1. a-Te₂₃.₃Ba₁₁.₃B₃O₆₂.₄: ML-DFT-r2SCAN (remark: a learned potential made the glass) static dielectric constant ε_0 15
2. Sr₃MgTi₈F₄₀ in Cm, (1 0 0) facet: ML-DFT-r2SCAN specific surface energy 0.2 J/m²
3. In₂FeGe₃ in Fmmm: ML-DFT-r2SCAN shear modulus 26 GPa
4. Ti₃W₅Au₂ in P4/mmm, (0 0 1) facet: ML-DFT-r2SCAN specific surface energy 1.4 J/m²